compound	symmetry	system	theory	remark	result
amorphous Si0.88La0.12OxNy (N/(N+O) = 0.13)	-	-	ML-r²SCAN with HSE06's shift	a learned potential made the glass; this method failed a lab check	predicted optical band gap (Tauc) 5.83 eV
monoclinic Sr2MnO4	No. 14	-	ML-r²SCAN+U	-	E_f -2.62 eV/atom
PtIn2 (111)/Cs2TeCl6 (111)	-	-	ML-r²SCAN+rVV10	this method failed a lab check	work of interfacial separation 0.31 J m⁻²
(001)-oriented monoclinic KTaO3 surface	No. 12	-	ML-r²SCAN+rVV10	-	ionization potential 4.86 eV
orthorhombic ZrMnSe3	No. 62	-	ML-r²SCAN+rVV10	-	electron band mass 0.87 m_0
amorphous Al76Mg18Ti6 oxide	-	-	ML-hybrid DFT (HSE06)	a learned potential made the glass	predicted energy gap including band tails 4.62 eV
tetragonal Sc5GaAg4	No. 87	-	ML-DFT (r2SCAN)	-	room-temperature resistivity 36.3 uOhm cm
LiRhO2 (0001)/Nb2O5 (001) interface, lattice match 3	-	-	ML-r²SCAN+rVV10 with HSE06 band edges	-	valence band step from Nb2O5 to LiRhO2 2.91 eV
cubic Ti4CSe3	No. 221	V_Se migration, path: the easiest	ML-r²SCAN on a learned potential's paths	-	Em 1.84 eV
monoclinic ordered Ga0.875Sc0.125N	No. 8	Sc/Ga site exchange, charge: 0	ML-DFT (r2SCAN)	-	swap energy ΔE_swap for two nearby atoms 0.36 eV
orthorhombic Ca2Si	No. 62	evaluated at temperature T = 300 K	ML-DFT (r2SCAN)	-	lattice thermal conductivity κl in the absence of isotopic disorder 2.37 W/m-K
(10-12)-oriented hexagonal CaP surface	No. 189	-	ML-DFT (r2SCAN)	-	specific surface energy 0.93 J m⁻²